Machine-learning estimates, not calculations

According to ML-predicted HSE06, the Ga_O substitutional defect directly beside a single Cl interstitial in hexagonal La2O3 (P-3m1) (remark: shallow levels aren't counted) has a -2/-3 thermodynamic level below the CBM of 0.83 eV. According to ML-predicted HSE06, the K_Hf-Sc_Hf pair in baddeleyite-type HfO2 (remark: shallow levels aren't counted) has a distance of the 0/-1 level below the conduction band of 4.52 eV. According to ML-predicted HSE06, the P_In-Y_In complex in zinc-blende InP (remark: shallow levels aren't counted) has a distance of the +2/+1 level below the conduction band of 0.41 eV. At the ML-HSE06 level, Al substituting for Ga with one C atom in an interstitial position as its nearest neighbour in β-Ga2O3 (remark: shallow levels aren't counted) shows a E_C − ε(+2/+1) of 1.79 eV. At the ML-predicted HSE06 level, the P_Si substitutional defect and one Be atom in an interstitial position side by side in β-Si3N4 (remark: shallow levels aren't counted) shows a E_C − ε(+1/0) of 2.13 eV. According to ML-predicted HSE06, substitutional Ga on the N site adjacent to C on the N sublattice in w-AlN (remark: shallow levels aren't counted) has a transition level below conduction band (+2/+1) of 4.13 eV. According to ML-estimated HSE06, a complex of an In_Si substitution and O at a C site in 4H-SiC (remark: shallow levels aren't counted) has a distance of the 0/-1 level below the conduction band of 0.37 eV. At the ML-predicted HSE06 level, interstitial C next to interstitial F in rutile TiO2 (P42/mnm) (remark: shallow levels aren't counted) shows a depth of the +5/+3 level below the CBM of 3.02 eV. According to ML-HSE06, Si substituting for S with Re occupying one Mo site as its nearest neighbour in 2H-MoS2 (P63/mmc) (remark: shallow levels aren't counted) has a E_C − ε(+1/0) of 1.21 eV. At the ML-predicted HSE06 level, the nearest-neighbour configuration of the W_Si substitutional defect and S at a site normally held by O in sinoite (Si2N2O) (remark: shallow levels aren't counted) shows a -1/-2 thermodynamic level below the CBM of 0.84 eV. According to ML-estimated HSE06, Ti on In's site next to interstitial Ni in bixbyite In2O3 (remark: shallow levels aren't counted) has a depth of the +2/+1 level below the CBM of 0.6 eV. At the ML-estimated HSE06 level, the Cl_C substitutional defect paired with Cl at an interstitial site at nearest-neighbour distance in cubic diamond (C) (remark: shallow levels aren't counted) shows an energy of the -1/-2 transition below the conduction band bottom of 0.4 eV.